According to ML-r2SCAN+rVV10, the Ir(111)–N-terminated ε-Fe2N-structured Ta₂N(112̄1) interface (remark: this method failed a lab check) has an ideal work of separation (W_sep) of 3.33 J/m2.

At the ML-r2SCAN+rVV10 level, the Os(0001)–scheelite-structured LiYF₄(101) interface (remark: this method failed a lab check) shows an ideal work of separation (W_sep) of 0.53 J/m2.

According to ML-r2SCAN+rVV10, the Bi(0001)–Si-terminated FeSi-structured CoSi(111) interface (remark: this method failed a lab check) has an ideal work of separation (W_sep) of 1.26 J/m2.

At the ML-r2SCAN+rVV10 level, Ca(111) on ZrSi(210) (FeB structure) (remark: this method failed a lab check) shows an ideal work of separation (W_sep) of 1.75 J/m2.

According to ML-r2SCAN+rVV10, the Al(001)–CrB-structured NbB(010) interface (remark: this method failed a lab check) has an ideal work of separation (W_sep) of 3.94 J/m2.

According to ML-r2SCAN+rVV10, the Ce(111)–orthorhombic perovskite-structured CaSnO₃(001) interface (remark: this method failed a lab check) has an ideal work of separation (W_sep) of 3.49 J/m2.

According to ML-r2SCAN+rVV10, the Al₃Sc(111)–ZrO₂(001) (baddeleyite type) interface (remark: this method failed a lab check) has an ideal work of separation (W_sep) of 1.47 J/m2.

According to ML-r2SCAN+rVV10, the Cu(111)–andalusite-structured Al₂SiO₅(001) interface (remark: this method failed a lab check) has an ideal work of separation (W_sep) of 0.83 J/m2.

According to ML-r2SCAN+rVV10, the Nb(110)–C(110) (diamond type) interface (remark: this method failed a lab check) has an ideal work of separation (W_sep) of 5.71 J/m2.

According to ML-r2SCAN+rVV10, the TiN(001)–β-NaFeO2-structured LiGaO₂(100) interface (remark: this method failed a lab check) has an ideal work of separation (W_sep) of 1.96 J/m2.

According to ML-r2SCAN+rVV10, the TiN(001)–tugarinovite-structured MoO₂(010) interface (remark: this method failed a lab check) has an ideal work of separation (W_sep) of 1.54 J/m2.

At the ML-r2SCAN+rVV10 level, the Zn(0001)–V-terminated cubic perovskite-structured SrVO₃(001) interface (remark: this method failed a lab check) shows an ideal work of separation (W_sep) of 0.76 J/m2.

At the ML-r2SCAN+rVV10 level, AgMg(110) on CeO2(111) (fluorite structure) (remark: this method failed a lab check) shows an ideal work of separation (W_sep) of 1.45 J/m2.

At the ML-r2SCAN+rVV10 level, the Nb(110)–B-terminated CuAl2-structured Ta₂B(001) interface (remark: this method failed a lab check) shows an ideal work of separation (W_sep) of 5.17 J/m2.

At the ML-r2SCAN+rVV10 level, the Na(110)–wolframite-structured ZnWO₄(010) interface (remark: this method failed a lab check) shows an ideal work of separation (W_sep) of 0.86 J/m2.

At the ML-r2SCAN+rVV10 level, Mg(0001) on NaCl(001) (rock salt structure) (remark: this method failed a lab check) shows an ideal work of separation (W_sep) of 0.19 J/m2.

According to ML-r2SCAN+rVV10, the Mo(110)–wurtzite-structured AlN(112̄0) interface (remark: this method failed a lab check) has an ideal work of separation (W_sep) of 2.63 J/m2.

According to ML-r2SCAN+rVV10, the W(110)–Sr-terminated orthorhombic perovskite-structured SrSnO₃(010) interface (remark: this method failed a lab check) has an ideal work of separation (W_sep) of 1.22 J/m2.

At the ML-r2SCAN+rVV10 level, the Pb(111)–rock salt-structured NbN(001) interface (remark: this method failed a lab check) shows an ideal work of separation (W_sep) of 1.05 J/m2.

According to ML-r2SCAN+rVV10, the Mo(110)–In₂O₃(110) (bixbyite type) interface (remark: this method failed a lab check) has an ideal work of separation (W_sep) of 2.60 J/m2.

According to ML-r2SCAN+rVV10, the Co(0001)–ThH2-structured Pt₂Si(100) interface (remark: this method failed a lab check) has an ideal work of separation (W_sep) of 3.61 J/m2.

According to ML-r2SCAN+rVV10, the CuAu(101)–Al₂O₃(112̄0) (corundum type) interface (remark: this method failed a lab check) has an ideal work of separation (W_sep) of 0.97 J/m2.

According to ML-r2SCAN+rVV10, the Pd(001)–B-terminated aluminium diboride-structured VB₂(0001) interface (remark: this method failed a lab check) has an ideal work of separation (W_sep) of 4.21 J/m2.

According to ML-r2SCAN+rVV10, the Cu(111)–litharge-structured PbO(001) interface (remark: this method failed a lab check) has an ideal work of separation (W_sep) of 0.74 J/m2.

At the ML-r2SCAN+rVV10 level, the Ru(0001)–anti-anatase-structured Mo₂N(001) interface (remark: this method failed a lab check) shows an ideal work of separation (W_sep) of 4.22 J/m2.

At the ML-r2SCAN+rVV10 level, Pd(111) on Hf-ended HfB2(0001) (aluminium diboride structure) (remark: this method failed a lab check) shows an ideal work of separation (W_sep) of 5.66 J/m2.

At the ML-r2SCAN+rVV10 level, the Ca(111)–Li-terminated γ-LiAlO2-structured LiAlO₂(101) interface (remark: this method failed a lab check) shows an ideal work of separation (W_sep) of 0.88 J/m2.

According to ML-r2SCAN+rVV10, the Cr(110)–calcium hexaboride-structured LaB₆(111) interface (remark: this method failed a lab check) has an ideal work of separation (W_sep) of 2.96 J/m2.

At the ML-r2SCAN+rVV10 level, the Ag(001)–lithium niobate-structured LiTaO₃(112̄0) interface (remark: this method failed a lab check) shows an ideal work of separation (W_sep) of 0.73 J/m2.

According to ML-r2SCAN+rVV10, the Sb(0001)–spinel-structured ZnGa₂O₄(001) interface (remark: this method failed a lab check) has an ideal work of separation (W_sep) of 0.48 J/m2.

At the ML-r2SCAN+rVV10 level, Cd(0001) on Zr-ended Zr2SnC(0001) (211 MAX structure) (remark: this method failed a lab check) shows an ideal work of separation (W_sep) of 2.85 J/m2.

At the ML-r2SCAN+rVV10 level, the Sb(0001)–B-terminated CuAl2-structured W₂B(001) interface (remark: this method failed a lab check) shows an ideal work of separation (W_sep) of 1.08 J/m2.